{"formula": "Fe4Ti2O9", "sg": "P1", "case": "(10-2) surface, from the bulk band edges", "xc": "ML-r2SCAN+U", "electron affinity (EA) [eV]": 4.09}
{"formula": "Ni6H14O9", "sg": "C2/c", "xc": "ML-r2SCAN + SOC", "r2SCAN+SOC band gap [eV]": 1.50}
{"formula": "Gd3 Li2 O20 V1 W4", "sg": "C2/c", "xc": "ML-DFT-r2SCAN", "energy by which FM order is favored over the best competing order [meV per magnetic atom]": 0}
{"formula": "Hf13 La1", "sg": "I-4m2", "xc": "ML-DFT-r2SCAN", "elastic constant C11 [GPa]": 163}
{"formula": "Ba2 P2 Se7", "sg": "Amm2", "xc": "ML-DFT-r2SCAN", "splitting of the top two valence bands [eV]": 0.065}
{"formula": "Al13 Mn2 Pt15 Sn3", "sg": "Amm2", "xc": "ML-DFT-r2SCAN", "lowest plasmon energy ħω_pl [eV]": 18.2}
{"formula": "C3 Ta1 Te1 Ti3", "sg": "Pm-3m", "xc": "ML-DFT-r2SCAN", "net magnetization [μB per atom]": 0.000}
{"formula": "Cu2 Fe5 Hf2 Nb1", "sg": "P4/mbm", "xc": "ML-DFT-r2SCAN", "D_calc [g/cm^3]": 10.2}
{"formula": "CoZrF6", "sg": "R-3m", "xc": "ML-r2SCAN+U+rVV10 shifted to the HSE06 gap", "maximum theoretical PV efficiency for a 0.5-micrometer-thick absorber (direct absorption only) [%]": 0.0}
{"formula": "C12H19Br3O3Si2", "sg": "P-1", "xc": "ML-r2SCAN+rVV10", "volume per atom [Å³/atom]": 11.2}
{"formula": "Al2 F2 O7 Sc2 Zn2", "sg": "P4/nmm", "xc": "ML-r2SCAN+rVV10", "vibrational free energy F_vib at T = 298 K [meV/atom]": 50}
{"formula": "Ag4 Ge3 In1 O14 Re1", "sg": "P-1", "xc": "ML-r2SCAN shifted to the HSE06 gap", "refractive index at a wavelength of 589 nm": 2.12}
{"formula": "C6 Cl4 F16 N2 Pb1", "sg": "P21/c", "xc": "ML-r2SCAN+rVV10", "elastic constant C44 [GPa]": 7.8}
{"formula": "Cu1 O4 Si1 Zn1", "sg": "Imma", "xc": "ML-r2SCAN and HSE06", "electronic zero-frequency reflectivity R(0)": 0.096}
{"formula": "Ca4Y9Al6Zn8Fe", "sg": "Amm2", "xc": "ML-DFT-r2SCAN", "interband ε2 at 2 eV": 17.3}
{"formula": "O3 Se1 Sr1", "sg": "P1", "xc": "ML-DFT-r2SCAN", "zero-point energy [meV/atom]": 59.6}